Machine-learning estimates, not calculations

Crystal, Symmetry, Case, Theory, Result
C, Fd-3m, "Nb migration by the interstitial mechanism, diamond-cubic, charge +1", ML-predicted r2SCAN, migration barrier 3.48 eV
ZrO2, P21/c, "interstitial Sn diffusion, monoclinic, charge +2", estimated r2SCAN, hopping barrier for long-range diffusion 2.39 eV
ZnSe, F-43m, "Ge migration by the interstitial mechanism, zinc-blende, charge +2", estimated r2SCAN, hopping barrier for long-range diffusion 0.87 eV
InGaAs2, -, "Al_int in charge state +1, ordered zinc-blende", ML-estimated r2SCAN, rate-limiting migration barrier 0.97 eV
3C-SiC, -, +2 state of Sr_C with a neighbouring V_C, estimated r2SCAN, migration energy 5.35 eV
Si2N2O, Cmc21, "selenium migration by the vacancy mechanism, orthorhombic, on N's site, paired with a vacancy of N, charge +2", surrogate HSE06, long-range migration barrier 4.61 eV
SnO, P4/nmm, "migration of interstitial iron, tetragonal, charge +2", ML-estimated r2SCAN, diffusion barrier 0.67 eV
GeO2, -, "P_i^+1, rutile", ML-HSE06, diffusion barrier 1.51 eV
YOF, R-3m, "Si interstitial with charge 0, rhombohedral", ML-predicted r2SCAN, activation energy for migration 1.27 eV
zinc-blende CdTe, -, F interstitial in charge state -1, surrogate r2SCAN, migration energy 0.93 eV
LaAlO3, -, "N interstitial in the -3 charge state, rhombohedral", ML-estimated r2SCAN, activation energy for migration 1.75 eV
rutile SnO2, P42/mnm, "interstitial vanadium diffusion, 2+ charge state", ML-DFT-r2SCAN, migration barrier 0.97 eV
ZnO, P63mc, "P migration by the vacancy mechanism, wurtzite, on O's site, paired with a vacancy of O, charge -1", estimated HSE06, kinetic barrier to long-range diffusion 3.05 eV
Al2O3, C2/m, "Cu migration by the interstitial mechanism, θ-phase, charge +2", ML-HSE06, long-range migration barrier 0.34 eV
GaAs, -, "W interstitial in the 0 charge state, zinc-blende", ML-estimated r2SCAN, hopping barrier for long-range diffusion 1.24 eV
BAs, -, "Ti on the B site paired with a B vacancy [-4], zinc-blende", ML-estimated r2SCAN, kinetic barrier to long-range diffusion 3.64 eV